Approximate values: calculated results with some random noise added.

For Sc migration by the vacancy mechanism in AlAs (F-43m, zinc-blende, on Al's site, paired with a vacancy of Al, charge -3), approximate DFT (r2SCAN) gives the migration barrier (in all three dimensions) as about 1.92 eV.
Note on the (Sc_Hf–S_O) defect complex in baddeleyite-type HfO₂ (remark: S_O–Sc_Hf(+5) may not be converged; the host may rearrange around S_O(+6); S_O(+6) may not be converged; a level of S_O–Sc_Hf may be missing): binding energy (positive if they attract) (S_O(+6) + Sc_Hf(-1) → S_O–Sc_Hf(+5)) with approximate PBE0 is 2.51 eV.
Method: approximate r2SCAN with HSE06 band edges; property: hole barrier; structure: ScSb deposited on ZnO(0001) (remark: this method failed its lab check); value: about 3.87 eV.
Applied to orthorhombic Sn₂S₃(001) contacted by cubic InTe(111) (remark: this method failed a lab check: a barrier's change between two metals on one substrate), approximate r2SCAN+rVV10 with HSE06 band edges gives the electron barrier as 0.66 eV.
Property: electron barrier; system: TiCo₃ deposited on Si(111) (remark: this method failed its lab check); approximate r2SCAN with HSE06 band edges value: 1.1 eV.
At the approximate hybrid DFT (HSE06) level, the transition level above valence band (+1/0) for Lu_Hf in polar orthorhombic HfO₂ (Pca2₁) (remark: the host may rearrange around Lu_Hf(+1)) is about 0.3 eV.
The predicted binding energy (positive if they attract) (Fermi level at the conduction band's bottom) for Al on Hf's site next to Y on Zr's site in HfZrO4 (Pc, an ordered alloy), using approximate hybrid DFT (HSE06), is 0.34 eV.
The entry for the (Y_Ge–Hf_Ge) defect complex in alpha-quartz GeO₂ (P3₁21) (remark: Hf_Ge–Y_Ge(0) is lower with its parts further apart; Y_Ge can rearrange into a lower defect) records the approximate DFT (r2SCAN) binding energy (positive if they attract) (Hf_Ge(0) + Y_Ge(0) → Hf_Ge–Y_Ge(0)) as about 0.2 eV.
For a vertical HfS₂/ZrS₃ heterostructure of monolayers (remark: this method failed a lab check: barrier for holes), the approximate r2SCAN+rVV10 with HSE06 band edges hole barrier from the lower sheet into the upper is 0.5 eV.
The approximate DFT (r2SCAN) number for the transition level above valence band (+2/+1) of W_Hf in HfZrO₄ (Pc, an ordered alloy) is about 2.79 eV.
